Surrogate-model predictions

1. rhombohedral PtTe(0001)/orthorhombic ditungsten carbide (010) interface: ML-predicted r2SCAN+rVV10 work of separation 2.2 J/m²
2. P6422 TaSi2(10-10) on P3121 BiPO4(10-10): ML-predicted r2SCAN+rVV10 (remark: this method failed a lab check: work of separation) work of separation 1.9 J/m²
3. tetragonal InGaSb2(001) [zincblende (100)]/orthorhombic Na2PtO2(010) interface: ML-predicted r2SCAN+rVV10 work of separation 0.9 J/m²
4. rhombohedral MgPdF6(0001)/orthorhombic TlAgTe(001) interface: ML-predicted r2SCAN+rVV10 work of separation 1.5 J/m²
5. rhombohedral nickel carbide (10-14)/rhombohedral molybdenum diboride (10-11) interface: ML-predicted r2SCAN+rVV10 work of separation 4.8 J/m²
6. C2/c Cu6Sn5(100) on F-43m BeTe(110): ML-predicted r2SCAN+rVV10 (remark: this method failed a lab check: work of separation) work of separation 0.6 J/m²
7. orthorhombic Hf3AlN(021)/cubic copper(110) interface: ML-predicted r2SCAN+rVV10 work of separation 3.7 J/m²
8. I4/mmm TiH2(101) on I41md NbP(101): ML-predicted r2SCAN+rVV10 work of separation 2.5 J/m²
9. tetragonal TaNi2(001)/orthorhombic zirconium monosilicide (111) interface: ML-predicted r2SCAN+rVV10 work of separation 4 J/m²
10. rhombohedral PtCoO2(0001)/cubic Sc4C3(100) interface: ML-predicted r2SCAN+rVV10 (remark: this method failed a lab check: work of separation) work of separation 4.3 J/m²
11. tetragonal Ba2ZrS4(001)/trigonal Hf2N2S(01-11) interface: ML-predicted r2SCAN+rVV10 work of separation 0.6 J/m²
12. tetragonal titanium aluminide (110)/hexagonal YCo5(0001) interface: ML-predicted r2SCAN+rVV10 work of separation 4.1 J/m²
13. Cmce CoGe2(111) on Fm-3m ScSe(100): ML-predicted r2SCAN+rVV10 work of separation 1.6 J/m²
14. rhombohedral KHoS2(10-14)/cubic potassium hydride (110) interface: ML-predicted r2SCAN+rVV10 work of separation 0.6 J/m²
15. tetragonal iron platinum (101)/trigonal BaMg2Sb2(10-11) interface: ML-predicted r2SCAN+rVV10 (remark: this method failed a lab check: work of separation) work of separation 1.5 J/m²
16. cubic zinc chromite (100)/tetragonal tin monoxide (001) interface: ML-predicted r2SCAN+rVV10 work of separation 0.8 J/m²
17. hexagonal cobalt(10-11)/tetragonal copper dialuminide (101) interface: ML-predicted r2SCAN+rVV10 work of separation 3.9 J/m²
18. cubic magnesium oxide (100)/cubic iridium triarsenide (100) interface: ML-predicted r2SCAN+rVV10 work of separation 0.4 J/m²
19. P6/mmm TaB2(10-12) on P3121 BaZnO2(10-12): ML-predicted r2SCAN+rVV10 (remark: this method failed a lab check: work of separation) work of separation 2.5 J/m²
20. P21 HfZrO4(001) [ferroelectric hafnia (100)] on R-3 BaSnF6(10-10): ML-predicted r2SCAN+rVV10 work of separation 1.3 J/m²
21. monoclinic molybdenum dioxide (010)/orthorhombic Zn2PN3(100) interface: ML-predicted r2SCAN+rVV10 (remark: this method failed a lab check: work of separation) work of separation 0.8 J/m²
22. P-31c Ti3O(10-10) on P63/mmc Ti2AlC(0001): ML-predicted r2SCAN+rVV10 work of separation 3.5 J/m²
23. cubic iridium(111)/orthorhombic LaRh(001) interface: ML-predicted r2SCAN+rVV10 work of separation 3.6 J/m²
24. I4/mmm In(001) on Pna21 CdP2(100): ML-predicted r2SCAN+rVV10 (remark: this method failed a lab check: work of separation) work of separation 0.8 J/m²
25. cubic iridium(100)/cubic lanthanum nitride (100) interface: ML-predicted r2SCAN+rVV10 (remark: this method failed a lab check: work of separation) work of separation 2.8 J/m²
26. hexagonal molybdenum monocarbide (10-10)/rhombohedral zinc silicate (11-20) interface: ML-predicted r2SCAN+rVV10 (remark: this method failed a lab check: work of separation) work of separation 1.4 J/m²
27. P42/n Hf3Ge(100) on Fd-3m Ge(100): ML-predicted r2SCAN+rVV10 (remark: this method failed a lab check: work of separation) work of separation 3.2 J/m²
28. cubic zirconium carbide (100)/cubic calcium(111) interface: ML-predicted r2SCAN+rVV10 work of separation 1.7 J/m²
29. tetragonal Ba2Nb5O9(001)/cubic yttrium hexaboride (111) interface: ML-predicted r2SCAN+rVV10 work of separation 1 J/m²
30. F-43m NbRuSb(110) on Fm-3m MgS(100): ML-predicted r2SCAN+rVV10 work of separation 1.1 J/m²
31. P-3m1 CaZn2P2(10-11) on P42/mmc PtS(110): ML-predicted r2SCAN+rVV10 work of separation 1.4 J/m²
32. Fm-3m CsF(100) on F-43m SiC(100): ML-predicted r2SCAN+rVV10 work of separation 1.3 J/m²